ML estimates for known or invented materials:

Lu2ZnGeP2 (Pmm2) | ML-r2SCAN | r2SCAN plasma frequency: 3.85 eV
Ni2Zn2O5 (Cmm2) | ML-r2SCAN+U | plasma energy ħω_p: 0.97 eV
Zn4Rh5In (P4/mmm) | ML-r2SCAN | plasma energy ħω_p: 6.09 eV
Mg3ZrHf2 (P4/mmm) | ML-r2SCAN | plasma energy ħω_p: 3.12 eV
AgV3C2 (P63/mmc) | ML-r2SCAN | plasma energy ħω_p: 3.05 eV
Sc4Mg4Y7La (P-421m) | ML-r2SCAN | plasma energy ħω_p: 1.82 eV
La2CoIr (Amm2) | ML-r2SCAN | plasma energy ħω_p: 2.06 eV
Pd2CaGe3 (C2/m) | ML-r2SCAN | plasma energy ħω_p: 3.86 eV
YNb14Al (Cmmm) | ML-r2SCAN | plasma energy ħω_p: 4.55 eV
Ru3Cr3V12Mn16Y2 (Immm) | ML-r2SCAN | plasma energy ħω_p: 2.14 eV
Ca5Si2Ga (I4/mcm) | ML-r2SCAN | plasma energy ħω_p: 1.59 eV
Bi2SiF (R3m) | ML-r2SCAN | plasma energy ħω_p: 5.70 eV